Surrogate-model predictions

ML-predicted r²SCAN+rVV10 run on Nb (100) [Im-3m] with an YSi2 (001) [I41/amd] overlayer finished: work of separation (WoS) = 4.19 J/m2
ML-predicted r²SCAN+rVV10 run on CoSi2 (111) [Fm-3m] with a ThTe (110) [Pm-3m] overlayer finished: work of separation (WoS) = 2.15 J/m2
ML-predicted r²SCAN+rVV10 run on R-3 Ba2BiSbO6(0001) on Fm-3m Ar(111) finished: work of separation (WoS) = 0.18 J/m2
ML-predicted r²SCAN+rVV10 run on PtSi (101) [Pnma] with a Ru (10-10) [P63/mmc] overlayer finished: work of separation (WoS) = 4.46 J/m2
ML-predicted r²SCAN+rVV10 run on PbSe (100) [Fm-3m] with a LaCu2 (10-11) [P6/mmm] overlayer (remark: this method failed a lab check: work of separation) finished: work of separation (WoS) = 1.42 J/m2
ML-predicted r²SCAN+rVV10 run on TaS2 (0001) [P63/mmc] with an YIr2 (111) [Fd-3m] overlayer finished: work of separation (WoS) = 2.51 J/m2
ML-predicted r²SCAN+rVV10 run on TbNiSb (110) [F-43m] with a WC (10-10) [P-6m2] overlayer (remark: this method failed a lab check: work of separation) finished: work of separation (WoS) = 2.95 J/m2
ML-predicted r²SCAN+rVV10 run on Cu2HgSiS4 (010) [Pmn21] with a Co2B (101) [I4/mcm] overlayer (remark: this method failed a lab check: work of separation) finished: work of separation (WoS) = 1.58 J/m2
ML-predicted r²SCAN+rVV10 run on Si2CN4 (100) [Aea2] with a Nb5Si3 (110) [I4/mcm] overlayer (remark: this method failed a lab check: work of separation) finished: work of separation (WoS) = 2.43 J/m2
ML-predicted r²SCAN+rVV10 run on As2Se3 (010) [P21/c] with a V3B2 (100) [P4/mbm] overlayer (remark: this method failed a lab check: work of separation) finished: work of separation (WoS) = 2.95 J/m2
ML-predicted r²SCAN+rVV10 run on Nb3Ge (100) [Pm-3n] with a PdCu3 (100) [Pm-3m] overlayer finished: work of separation (WoS) = 3.91 J/m2
ML-predicted r²SCAN+rVV10 run on Ta2N (0001) [P-31m] with an ErMg (110) [Pm-3m] overlayer finished: work of separation (WoS) = 3.76 J/m2
ML-predicted r²SCAN+rVV10 run on RbAu (110) [Pm-3m] with a Ca (100) [Fm-3m] overlayer (remark: this method failed a lab check: work of separation) finished: work of separation (WoS) = 1.1 J/m2
ML-predicted r²SCAN+rVV10 run on film of Ag (111) on LaInO3 (100) (remark: this method failed a lab check: a work of adhesion's change between two substrates) finished: interfacial cleavage energy = 0.95 J/m2
ML-predicted r²SCAN+rVV10 run on Ni3Ge (110) [Pm-3m] with an Os (0001) [P63/mmc] overlayer finished: work of separation (WoS) = 4.85 J/m2
ML-predicted r²SCAN+rVV10 run on Cmcm Pd3S(001) on Pm-3n W(111) finished: work of separation (WoS) = 4.64 J/m2